Machine-learning estimates, not calculations

Formula	Functional	Remark	Interfacial work of separation [J/m^2]
film of Fm-3m Cu (111) on P6_3/mmc SrCuAs (0001)	surrogate r2SCAN+rVV10	this method failed a lab check: work of separation	1.2
film of Pm-3n Nb3Au (100) on I-43d Y2C3 (100)	surrogate r2SCAN+rVV10	-	2.7
Ti-ended Ti5Si3 (10−11) (Mn5Si3 structure)/Cr (110) interface	surrogate r2SCAN+rVV10	this method has passed no lab check, and failed one on pairs that react	3.6
film of P2_12_12_1 BeO2H2 (101) on P-3m1 Mg3Sb2 (10-11)	surrogate r2SCAN+rVV10	-	0.6